Machine-learning estimates for real and hypothetical materials (not calculations):

Calculations on amorphous La41Ti38Mo21 oxide with ML-r²SCAN+rVV10 (remark: a learned potential made the glass) yield a formation energy of -3.31 eV/atom.
With ML-r2SCAN, we obtain for dilute-limit Al incorporation in titanium (space group #194) an impurity solution energy relative to its pure element of -1.01 eV.
Calculations on Ga₄Si₇GeO₂₂ (space group #1) with ML-r²SCAN+rVV10 yield an effective mass of electrons of 0.50 m_0.
Calculations on SiO₂/HfO₂ (amorphous, dipole layer: B oxide, cation dose: 10.9×10¹⁴/cm²) with ML-r2SCAN (remark: a learned potential made the glass; this method failed a lab check; the HfO2 is largely crystalline) yield a ΔVt of -0.140 V.
Calculations on amorphous Se46Sr41Ta13 oxynitride with 40% N with ML-HSE06 (remark: a learned potential made the glass) yield an estimated band gap E_g including band-tail states of 3.42 eV.
With ML-r²SCAN+U, we obtain for PbBiFeTcO₆ (space group #146) a heat of formation of -1.52 eV/atom.
With ML-r2SCAN, we obtain for PdCrNi3Si (space group C2) an estimated E_g of 0.00 eV.
With ML-r²SCAN+rVV10, we obtain for Rb₃AcO₃ (space group #74) a heat of formation of -2.02 eV/atom.
With ML-HSE06 + SOC, we obtain for the CdS₀.₆₈₇₅Se₀.₀₆₂₅Te₀.₂₅/AlSb interface on a (001) InP substrate (remark: this method failed a lab check) a conduction band offset of AlSb with respect to CdS₀.₆₈₇₅Se₀.₀₆₂₅Te₀.₂₅ of 0.94 eV.
Calculations on the (111) face of GdMnGa₃ (space group #221) with ML-r²SCAN+rVV10 yield a surface energy γ of 1.42 J m-2.
With ML-r2SCAN, we obtain for the TiH₂/Ga₂AsSb(110) metal-semiconductor junction an interfacial energy per unit area (γ_int) of 1.03 J m-2.
Calculations on In₄Sb₂S₉ (space group #165) with ML-r2SCAN yield a modulus of rigidity (G) of 23.4 GPa.